Surrogate-model predictions

We ran surrogate r2SCAN on vacancy-mediated F_Ir (V_Ir partner) in Ir (Fm-3m) (fcc) and found that its migration barrier is 1.52 eV. When interstitial vanadium diffusion in HfO2 (hafnia) (P21/c) (monoclinic, +2 charge state) is calculated with ML-estimated DFT-r2SCAN, the migration barrier is 2.82 eV. When the 0 state of the Co interstitial in Sc2O3 (bixbyite) is calculated with ML-r2SCAN, the long-range migration barrier is 0.96 eV. We ran ML-estimated HSE06 on vacancy-mediated chlorine diffusion in TiO2 (P42/mnm) (rutile, on O's site, paired with a vacancy of O, charge +1) and found that its rate-limiting migration barrier is 2.66 eV. We ran surrogate r2SCAN on the interstitial Mn atom [0] in ZrO2 (monoclinic) and found that its hopping barrier for long-range diffusion is 2.57 eV. We ran ML-estimated HSE06 on Ga migration by the interstitial mechanism in AlAs (F-43m) (zinc-blende, charge +1) and found that its migration barrier is 1.18 eV. When interstitially diffusing Ta in charge state +1 in germanium is calculated with ML-predicted r2SCAN, the migration enthalpy is 1.54 eV. When migration of interstitial Mg in Si (Fd-3m) (diamond-cubic, charge 0) is calculated with estimated r2SCAN, the migration energy is 1.21 eV.